Machine-learning estimates, not calculations

Task: estimate the estimated HSE06 hybrid DFT result for a carbon vacancy complexed with a substitutional indium impurity at the silicon site in 3C-SiC.
Answer: binding energy of the complex for (In(Si)-V(C))⁰ from In(Si)⁻¹ + V(C)⁺¹ (energy released on pairing) 2.33 eV